Surrogate-model predictions

According to surrogate r2SCAN, diffusion of Rh-site Pt via Rh vacancies in fcc Rh has a migration barrier of 1.91 eV.
According to estimated HSE06, P on Ge's site next to Te on Ge's site in diamond-cubic Ge (Fd-3m) has a complex binding energy (isolated defects minus complex) for n-type limit, E_F = E_c of 0.33 eV.
At the ML-predicted HSE06 level, a complex of Na at an interstitial site and a C atom occupying an O lattice site (Naᵢ–C(O)) in zincite (ZnO) shows a complex binding energy (isolated defects minus complex) for C(O)⁻¹ + Naᵢ⁺¹ ⇌ (C(O)-Naᵢ)⁰ of 0.77 eV.
According to surrogate HSE06, a complex of a S atom occupying a Sb lattice site and an In atom occupying a Ga lattice site (S(Sb)–In(Ga)) in GaSb-I has a complex binding energy (isolated defects minus complex) for In(Ga)⁰ + S(Sb)⁻¹ ⇌ (In(Ga)-S(Sb))⁻¹ of 0.43 eV.
According to ML-predicted r2SCAN, migration of the Nb interstitial in rutile GeO₂ (doubly positive) has a migration barrier of 1.9 eV.
At the ML-r2SCAN level, S migration by the interstitial mechanism in GaN (P63mc) (wurtzite, charge +2) shows a migration barrier of 1.21 eV.
At the ML-predicted HSE06 level, a complex of Be at an interstitial site and a La atom occupying a Zr lattice site (Beᵢ–La(Zr)) in m-ZrO₂ (remark: shallow levels aren't counted) shows an E(+1/+2) - E_VBM of 0.38 eV.
At the ML-estimated r2SCAN level, diffusion of As-site I via As vacancies in ordered zinc blende In₀.₅Ga₀.₅As (triply positive) shows a migration barrier of 2.49 eV.
At the surrogate r2SCAN level, migration of the Sr interstitial in orthorhombic Si₂N₂O (doubly positive) shows a migration barrier of 1.1 eV.
At the surrogate HSE06 level, a complex of vanadium at an interstitial site and a Si atom occupying a Hf lattice site in ferroelectric orthorhombic HfO₂ (remark: shallow levels aren't counted) shows an E(+3/+4) - E_VBM of 0.37 eV.
According to ML-estimated HSE06, migration of the Cr interstitial in ordered zinc blende Si₀.₅Ge₀.₅ (triply positive) has a migration barrier of 1.21 eV.
According to estimated HSE06, Be on La's site next to Lu on La's site in hexagonal La2O3 (P-3m1) (remark: shallow levels aren't counted) has an E(+1/+2) - E_VBM of 0.57 eV.
At the ML-predicted HSE06 level, Be on Si's site next to Li on Si's site in alpha-quartz SiO2 (P3221) shows a complex binding energy (isolated defects minus complex) for Be(Si)⁻² + Li(Si)⁻³ ⇌ (Be(Si)-Li(Si))⁻⁵ of -3.22 eV.
According to surrogate HSE06, a complex of Na at an interstitial site and H at an interstitial site (Naᵢ–Hᵢ) in zinc blende AlAs (F4̄3m, #216) (remark: shallow levels aren't counted) has an E_CBM - E(0/+2) of 1.55 eV.
At the ML-predicted HSE06 level, a complex of a Ta atom occupying an Al lattice site and a Li atom occupying an Al lattice site (Ta(Al)–Li(Al)) in wurtzite AlN (remark: shallow levels aren't counted) shows an E(0/+1) - E_VBM of 0.89 eV.
At the ML-estimated HSE06 level, migration of the vanadium interstitial in zinc blende ZnS (doubly positive) shows a migration barrier of 1.27 eV.
According to ML-estimated HSE06, a complex of Li at an interstitial site and an As atom occupying a Si lattice site (Liᵢ–As(Si)) in 4H-SiC (P6₃mc, #186) (remark: shallow levels aren't counted) has an E(0/+2) - E_VBM of 2.41 eV.
At the surrogate r2SCAN level, Si migration by the vacancy mechanism in TaC (Fm-3m) (rock-salt, on C's site, paired with a vacancy of C) shows a migration barrier of 4.07 eV.
At the surrogate HSE06 level, a complex of vanadium at an interstitial site and Na at an interstitial site in diamond cubic Si shows a complex binding energy (isolated defects minus complex) for Naᵢ⁺¹ + vanadiumᵢ⁺¹ ⇌ (Naᵢ-vanadiumᵢ)⁺² of -0.06 eV.
At the ML-predicted HSE06 level, a complex of a N atom occupying an O lattice site and a Ba atom occupying an In lattice site (N(O)–Ba(In)) in bixbyite In₂O₃ (remark: shallow levels aren't counted) shows an E_CBM - E(−1/0) of 0.25 eV.
According to ML-predicted HSE06, a complex of a P atom occupying a Ga lattice site and a C atom occupying an As lattice site (P(Ga)–C(As)) in zinc blende GaAs (F4̄3m, #216) (remark: shallow levels aren't counted) has an E(0/+1) - E_VBM of 1.1 eV.
According to estimated HSE06, Cl on O's site next to Fe on Ti's site in tetragonal SrTiO3 (I4/mcm) has a complex binding energy (isolated defects minus complex) for Cl(O)⁺¹ + Fe(Ti)⁰ ⇌ (Cl(O)-Fe(Ti))⁺¹ of 0.21 eV.
At the surrogate r2SCAN level, migration of the Ta interstitial in wurtzite BeO (singly positive) shows a migration barrier of 1.84 eV.
At the ML-estimated HSE06 level, migration of the Sb interstitial in zinc blende ZnTe (singly negative) shows a migration barrier of 0.73 eV.